Surrogate-model predictions

β-Si3N4, complex of a single Mn interstitial and one In atom in place of a host Si atom at nearest-neighbour separation by ML-predicted HSE06 (remark: shallow levels aren't counted) → thermodynamic +1/0 level above the valence band 2.4 eV
A-type La2O3, Sr on La's site next to interstitial Be by ML-estimated HSE06 (remark: shallow levels aren't counted) → ε(+1/-1) − E_V 4.12 eV
monoclinic ZrO2 (space group P21/c), Nb on Zr's site next to interstitial vanadium (V, which isn't a vacancy) by ML-estimated HSE06 (remark: shallow levels aren't counted) → trap level Et − Ev (+4/+3) 2.2 eV
InGaZnO4 (space group P2/m), Al replacing a Ga atom paired with an In_Ga substitution, an ordered alloy by ML-estimated HSE06 (remark: shallow levels aren't counted) → thermodynamic +1/0 level above the valence band 0.08 eV